Estimated by a model fitted to DFT

film of cubic La(100) on rhombohedral ZnCO₃(101̄4) / ML-r2SCAN+rVV10 (remark: this method failed a lab check: work of separation) / W_sep: 1.33 J/m²
film of cubic LaPb₃(111) on cubic V₃Sn(111) / ML-r2SCAN+rVV10 / W_sep: 2.39 J/m²
film of cubic NaCl(100) on orthorhombic In₄Se₃(010) / ML-r2SCAN+rVV10 / W_sep: 0.17 J/m²
Fm-3m PbF2(111) on F-43m ZnTe(111)A / ML-r2SCAN+rVV10 / W_sep: 0.69 J/m²
Li₃PO₄(010) (lithiophosphate type)–Sc(0001) interface / ML-r2SCAN+rVV10 (remark: this method failed a lab check: a work of adhesion's change between two substrates) / W_sep: 0.9 J/m²
film of rhombohedral IrF₃(101̄1) on rhombohedral MgCN₂(011̄2) / ML-r2SCAN+rVV10 / W_sep: 0.97 J/m²
Im-3m W(110) on Cmcm InBr(010) / ML-r2SCAN+rVV10 (remark: this method failed a lab check: work of separation) / W_sep: 1 J/m²
film of AlB2-type ThNi₂(0001) on hexagonal Ti₃Se₄(101̄0) / ML-r2SCAN+rVV10 / W_sep: 2.15 J/m²